Estimates, from a fitted model

Inset: Pb₀.₉₇Ce₀.₀₃Te; ML-estimated electron effective mass = 0.109 free electron masses.